Q: What does ML-r2SCANh give for Cu8Ga7BO16 (P1) (remark: without LO-TO splitting)?
A: The highest-frequency Γ mode without LO–TO splitting is 916 cm-1.

Q: What does ML-r2SCAN+rVV10 give for Ag3TaTe2S2 (Cmm2) (remark: without LO-TO splitting)?
A: The highest-frequency Γ mode without LO–TO splitting is 377 cm-1.

Q: What does ML-r2SCAN give for Sr3ScPtAu11 (C2) (remark: without LO-TO splitting)?
A: The highest-frequency Γ mode without LO–TO splitting is 199 cm-1.

Task: estimate the ML-r2SCAN+rVV10 result for Zr2H3SPO3Cl2 (P-1) (remark: without LO-TO splitting).
Answer: highest-frequency Γ mode without LO–TO splitting 2946 cm-1